Predictions of a model fitted to DFT for possibly hypothetical materials (not first-principles results):

ML-r2SCAN run on Mg5Ga8Hg4C15 in Cmmm finished: modulus of elasticity in shear = 53 GPa
ML-r2SCAN+U run on hexagonal magnesium manganese hafnium oxide MgMnHf3O8 in P63mc, hexagonal, (10-10)-oriented surface finished: surface energy σ = 1.3 J m⁻²
ML-r2SCAN run on CoPa2S6 in P21/c finished: predicted electronic band gap = 0.3 eV
ML-r2SCAN+rVV10 run on monolayer WS2 supported on PtTe2 finished: ideal work of separation (unrelaxed) = 0.3 J m⁻²
ML-r2SCAN+rVV10 run on glassy Ga0.43Si0.41B0.16OxNy (N/(N+O) = 0.12) (remark: a learned potential made the glass) finished: E_form = -2.3 eV atom⁻¹
ML-r2SCAN+rVV10 run on triclinic C6H18MnN4Se3Sn in P-1, triclinic finished: mh = 10 m₀
ML-r2SCAN run on a-Al2O3–largely disordered LuZn interface (remark: a learned potential made the glass; this method failed a lab check) finished: effective workfunction Φ_eff = 3.4 eV
ML-r2SCAN run on monoclinic intermetallic Mg5Cu2 in C2/c, monoclinic, (111)-oriented surface finished: work function Φ = 3.6 eV
ML-r2SCAN run on triclinic Rb2Al2O(AsO4)2 in P-1, triclinic, (-111)-oriented surface finished: surface energy σ = 0.5 J m⁻²
ML-HSE06 run on monoclinic Y2C3Se in C2/m, monoclinic, Sc_{Se} (remark: further charges may be stable) finished: trap level Et − Ev (0/−) = 1.4 eV
ML-r2SCAN with HSE06 band edges run on tetragonal lithium beryllium phosphide LiBeP in P4/nmm, tetragonal, Si_{P} (remark: further charges may be stable) finished: trap level Et − Ev (0/−) = 0.3 eV
ML-r2SCAN run on Y3Ga2Sn4 in Pnn2, (100) surface finished: surface energy σ = 0.8 J m⁻²
ML-r2SCAN+rVV10 run on orthorhombic (ClOF2)(AsF6) in Pna21, orthorhombic finished: predicted electronic band gap = 3.8 eV
ML-r2SCAN run on cubic intermetallic RuMo in Pm-3m, cubic finished: room-temperature resistivity = 18 micro-ohm cm
ML-r2SCAN run on orthorhombic iridium cobalt arsenide Ir6Co5As in Immm, orthorhombic finished: plasma energy ħω_p = 3.6 eV
ML-PBEsol run on NiPt6Al in Fm-3m finished: E_f = -0.4 eV atom⁻¹